Machine-learning estimates, not calculations

ML-estimated r2SCAN+rVV10 run on HfSe₂ (0001) on top of NaNO₃ (0001) finished: ideal work of separation = 0.18 J/m2
ML-estimated r2SCAN+rVV10 run on Os (10-10) on top of TbZn (110) finished: ideal work of separation = 4.07 J/m2